These notes report only estimates from a machine-learned model of what the named methods would give, not calculations or measurements. Some random noise has been added.

According to surrogate HSE06, the binding energy (neutral pair relative to its separate neutral parts, positive if bound) for a pair of adjacent defects in hexagonal La2O3 comprising a single Ge atom replacing La and interstitial Ni equals 2.16 eV.
Density functional theory with surrogate r2SCAN puts the segregation energy (final minus initial energy as the dopant leaves the semiconductor interior for the best interface site) for N occupying one Si site at the interface of Si(110) with an overlayer of HfGa3 (relaxed from COD 1522705) (remark: an idealized interface) at -3.0 eV.
The surrogate HSE06 data give the defect binding energy (pair and separate parts all uncharged, positive means bound) for the nearest-neighbour configuration of the Co interstitial and a single Ta interstitial in InP as 1.07 eV.
Evaluating the neutral-state binding energy for a substitutional Bi atom as a nearest neighbour of Na at a site normally held by Si in Si (Fd-3m) with surrogate HSE06 gives 2.4 eV.
The entry for NiAl(110) on ThO2(111) (fluorite structure) with 12.7 atoms/nm² of C trapped beneath the film (remark: not checked against measurements) records the surrogate r2SCAN relaxed work of separation (impurity left on the energetically preferred surface) as 0.05 J/m².
Entry for an interface holding Cl at a coverage of 1/3 ML between Ir(111) and B-ended VB2(0001) (aluminium diboride structure) (remark: not checked against measurements): surrogate r2SCAN relaxed film-substrate work of separation = about 0.09 J/m2.
For Ni(111) bonded to Al2O3(100) (β-gallia structure) with 6.1 atoms of Cl per square nanometre in between (remark: this method failed a lab check: a work of adhesion's change between two substrates), we find the surrogate r2SCAN+rVV10 work of separation (relaxed separated slabs minus the joined interface, per unit area, with the impurity on its preferred side) to be 0.4 J/m².
